All results below come from a machine-learned surrogate that estimates what the named method would give; none is a calculation or measurement. Some random noise has been added.

The value we adopt for the ML-estimated HSE06 pairing energy (isolated neutral defects minus neutral pair, positive if bound) of Sb substituting for O immediately neighbouring interstitial H in bixbyite Y2O3 is 3.03 eV.
The ML-estimated HSE06 prediction for the defect binding energy (pair and separate parts all uncharged, positive means bound) of C on the As sublattice with C on the B sublattice as its nearest neighbour in BAs is 1.07 eV.
We consider a pair of adjacent defects in BN (P63/mmc) comprising the F_i defect and Ni at an interstitial site, for which the ML-estimated HSE06 pair binding strength (energy by which the neutral pair lies below its separate neutral constituents) is about 3.7 eV.
For the pair binding energy (neutral charge states, negative if unbound) of Si on the Mo sublattice paired with Sn at a site normally held by Te at nearest-neighbour distance in monolayer MoTe2, ML-estimated HSE06 yields about 0.9 eV.
